## K2NaH5Se4O16 (P-1)
ML-r²SCAN results
effective mass (holes): 24.5 m_e

## PuNpTe2S2Br4 (P-1)
ML-r2SCAN+rVV10 results
effective mass (holes): 11.2 m_e

## Co6SbPSe5S2 (Cc), carriers: holes
ML-HSE06 with spin-orbit coupling where it matters, averaged at 300 K, over all directions results
average hole effective mass (HSE06): 1.38 m_e

## Cu8H8BrN3Te2Se (P-1)
ML-r2SCAN+rVV10 results
effective mass (holes): 1.90 m_e

## C28H28N2O8 (P-1)
ML-r2SCAN+rVV10 results
effective mass (holes): 9.5 m_e

## Y2Te3 (C2/m)
ML-r2SCAN+rVV10 results
effective mass (holes): 0.48 m_e

## PtHf5Sn6S24 (P-31m)
ML-r2SCAN+rVV10 results
effective mass (holes): 1.34 m_e

## ordered GaSb0.125As0.875 (Pmn21)
ML-r²SCAN results
effective mass (holes): 0.37 m_e

## B11H15Cl2NO2 (P21)
ML-r2SCAN+rVV10 results
effective mass (holes): 15.9 m_e

## TbBiCl6 (C2)
ML-r2SCAN+rVV10 results
effective mass (holes): 2.77 m_e

## KH2PO3S (Cm)
ML-r²SCAN results
effective mass (holes): 6.9 m_e

## Cu6I5Br (P3m1)
ML-r2SCAN+rVV10 results
effective mass (holes): 1.12 m_e

## K2UPtO6 (C2/c)
ML-r²SCAN results
effective mass (holes): 3.04 m_e

## cuspidine-type La4Ga2O9
ML-r²SCAN results
effective mass (holes): 10.2 m_e

## BiLa2O4(OH) (P31)
ML-r²SCAN results
effective mass (holes): 3.10 m_e

## CaMg2F6 (P42/mnm)
ML-r²SCAN results
effective mass (holes): 5.0 m_e

## Ra2ThO2(PO4)2 (P1)
ML-r²SCAN results
effective mass (holes): 9.7 m_e

## ZnSiAsSb (P21/c)
ML-r²SCAN results
effective mass (holes): 0.288 m_e

## NaCd2F8 (C2/m)
ML-r²SCAN results
effective mass (holes): 4.7 m_e

## C2H6N3O4PS (Cc)
ML-r2SCAN+rVV10 results
effective mass (holes): 10.2 m_e

## Li2MnRuO6 (C2)
ML-r2SCAN+U+rVV10 results
effective mass (holes): 3.7 m_e

## Cs2ZnGeS4 (I-4)
ML-r2SCAN+rVV10 results
effective mass (holes): 1.83 m_e

## HfZr2TiO8 (P-4)
ML-r²SCAN results
effective mass (holes): 2.64 m_e

## KNaNpBr6 (P-31c)
ML-r2SCAN+rVV10 results
effective mass (holes): 19.6 m_e

## RbTlCoBr4 (P21/m)
ML-r2SCAN+U+rVV10 results
effective mass (holes): 2.74 m_e

## strontium sulfite (P4/mbm)
ML-r2SCAN+U results
effective mass (holes): 2.46 m_e

## K3InTe3 (P213)
ML-r2SCAN+rVV10 results
effective mass (holes): 3.19 m_e

## Na2NiAlO4 (P2/m)
ML-r2SCAN+U results
effective mass (holes): 1.97 m_e

## CsZnBr3 (C2/c)
ML-r2SCAN+rVV10 results
effective mass (holes): 2.42 m_e

## Cs4OCl2 (Cmmm)
ML-r2SCAN+rVV10 results
effective mass (holes): 3.4 m_e

## Sr2PH (P21/c)
ML-r2SCAN+rVV10 results
effective mass (holes): 1.14 m_e

## Sn2AgNbO6 (Fm-3m)
ML-r²SCAN results
effective mass (holes): 1.35 m_e